Estimates, from a fitted model

# ML-estimated Debye temperature [K]
Cs2Mg2Al2O, 217
Ba2Sn2Bi2Cu2O11, 344
Fe0.04Ni0.96, 466
TmPdSb (F-43m), 268
NdSnIn, 221
MgFe3, 395
SrPtSb2 (Pnma), 222
KTlSiO4, 294
GaSi2P3, 406
CaMg(GeS3)2, 302
Sb3Pt, 243
Co0.86Te0.85S0.15, 243
PrCoC4, 429
Fe2.7Co1.3 (Im-3m), 474
AlCoAs, 407
NiZrO3, 559
MgSrSn2, 224
Hf0.81Ta0.19, 167
Ga3Rb3Sb2, 171
PrAgSn, 252
Mn3GaGe, 371
Nb0.86Co0.9Ni0.1Sb (F-43m), 351
Cr6SiS4 (Cmcm), 410
CoO7SrV2, 384